Ta8Sn7C5 (space group P-1), (01-1) surface by ML-RPBE => OOH adsorption energy using the revised PBE functional of Hammer, Hansen and Nørskov 3.20 eV
(113)-oriented Ta6NbPdS surface (space group No. 129) by an ML model of the study of adsorption in HSE06 (starting from r2SCAN's structures) => C adsorption energy (HSE06) 0.54 eV
Sc3MgPd2 (space group P4/mmm), (102) surface by an ML model of the study of adsorption in HSE06 (starting from r2SCAN's structures) => HSE06 adsorption energy of CO -2.34 eV
(111)-oriented Sc4GeS3 surface (space group No. 47) by ML-r²SCAN => adsorption energy E_ads of F at the r2SCAN level -2.15 eV
Zr16S7 (space group I-43m), (111) surface by ML-r²SCAN => OH adsorption energy using the regularized-restored SCAN (r²SCAN) functional -2.68 eV
(110)-oriented CrCo2B surface (space group No. 62) by an ML model of the study of adsorption in HSE06+D4 (starting from r2SCAN's structures) => E_ads(O) from HSE06+D4 -1.53 eV
(100)-oriented SrSi6Ag2Pt3 surface (space group No. 216) by ML-RPBE => OOH adsorption energy using the revised PBE functional of Hammer, Hansen and Nørskov 2.38 eV
(110)-oriented Ba3AlN3 surface (space group No. 14) by ML-RPBE => RPBE-calculated nitrogen adsorption energy ΔE_N* 0.59 eV